Estimated by a model fitted to DFT

estimated HSE06 run on beta-SiC, Cl_C substitutional defect directly beside substitutional Al on the Si site finished: binding energy for Al_Si(-1) + Cl_C(+3) → Al_Si–Cl_C(+2) = 2.11 eV
estimated HSE06 run on monoclinic HfO2, N at an interstitial site adjacent to Te substituting for O finished: energy lowering upon pairing, Te_O(+4) + N_i(+2) → Te_O–N_i(+6) = -0.84 eV